# Neural-network predictions for real and hypothetical materials (not simulated directly)

With ML-HSE06 + SOC, we obtain for the interface of In0.1875Ga0.8125As with In0.125Al0.25Ga0.625P, coherently strained to (110)-oriented GaAs (remark: this method failed a lab check) a hole barrier from the first layer into the second of 0.61 eV.

Calculations on CuB2O4 (copper metaborate) (space group C2/c) (for T = 300 K) with ML-r2SCAN+U yield an isotopically pure lattice thermal conductivity of 21.2 W/(m K).

With ML-r²SCAN, we obtain for Au2BaGa2Sr (space group P-3m1) a plasma frequency of 4.45 eV.

Calculations on BaSn0.25Ti0.75O3/Ba0.5Ca0.5Hf0.75Ge0.25O3 on LaGa0.25Sc0.75O3(001) with an ML model of a dielectric-dependent hybrid + SOC (remark: this method failed a lab check) yield a hole barrier from the first layer into the second of 0.43 eV.

With ML-r2SCAN+rVV10, we obtain for BiAl3Te3 (space group C2221) a shear modulus of 20.5 GPa.

Calculations on Rb2La2UMoSe8 (space group R-3) with ML-r2SCAN+rVV10 yield a shear modulus of 14.4 GPa.

Calculations on Hf8NbGaSn2N7 (space group I4/mmm) with ML-PBEsol yield a bulk modulus of 170 GPa.

Calculations on Ac8As3Se4 (space group C2/m) with ML-r2SCAN+rVV10 yield an estimated band gap of 0.00 eV.

With ML-r2SCAN+rVV10, we obtain for the Sb (0001)/O-terminated delafossite-structured PdCoO2 (0001) interface (remark: this method failed a lab check) a work of separation of 1.52 J/m².

With ML-r2SCAN+rVV10 with HSE06 band edges, we obtain for Fm-3m LaMg3(111) on F-43m ZnS(110) (remark: this method failed a lab check) an electron barrier of 1.12 eV.

Calculations on amorphous SiO2/HfO2 with a mixed-oxide dipole layer (75% Nb, 25% Th) with ML-r²SCAN (remark: a learned potential made the glass; this method failed a lab check; the HfO2 is largely crystalline) yield a threshold shift of -0.201 V.

With ML-r2SCAN+rVV10, we obtain for a (0 1 0)-oriented surface of As2CdKPb (space group P-1) a surface energy of 0.48 J/m².

Calculations on the Ru3Pt–Al2O3 interface, interfacial oxygen 7 nm⁻² with ML-r²SCAN (remark: a learned potential made the glass) yield a unrelaxed work of separation of 1.52 J/m².

With ML-r2SCAN+rVV10, we obtain for a (0 0 1)-oriented surface of AuP5 (space group P-1) an ionization potential of 5.14 eV.

Calculations on the interface of CaSnO3 with LaScO3, coherently strained to (001)-oriented SrTiO3 with an ML model of a dielectric-dependent hybrid + SOC (remark: this method failed a lab check) yield a hole barrier from the first layer into the second of -0.92 eV.

Calculations on ScSn2/AlP (001) with ML-r²SCAN yield an interface energy of 0.30 J/m².